# Surrogate-model predictions for real and hypothetical materials

ML-DFT-r2SCAN run on GePdO4 (space group Fmmm) finished: electronic permittivity by r2SCAN = 7.14
ML-DFT-r2SCAN run on Sn2SiSe6 (space group C2/c) finished: electronic permittivity by r2SCAN = 6.76
ML-PBEsol+U run on BaCu2O3 (space group Cmmm) finished: electronic permittivity = 6.97
ML-DFT-HSE06 run on C8H24O4P2S (space group P42/nmc) finished: electronic permittivity = 2.36
ML-r2SCAN and r2SCAN+rVV10 run on Ba4La4SBr6O10 (space group Cmm2) finished: electronic permittivity = 3.55
ML-DFT-r2SCAN run on KHMg2Si4O10F2 (space group C2/m) finished: electronic permittivity = 2.28
ML-DFT-r2SCAN run on Ra3As2S8 (space group P-3m1) finished: electronic permittivity by r2SCAN = 4.88
ML-DFT-r2SCAN run on Zn2BeWN4 (space group I-4) finished: electronic permittivity by r2SCAN = 6.38
ML-r2SCAN and r2SCAN+rVV10 run on ordered Ba0.75Ca0.25Te (space group Cmmm) finished: electronic permittivity = 5.52
ML-DFT-r2SCAN run on PdGeTeS2 (space group C2/m) finished: electronic permittivity = 8.4
ML-DFT-HSE06 run on Nb3BrN2O12 (space group C2/m) finished: electronic permittivity = 3.92
ML-DFT-r2SCAN run on SrTe2SnO6 (space group R3) finished: electronic permittivity = 4.26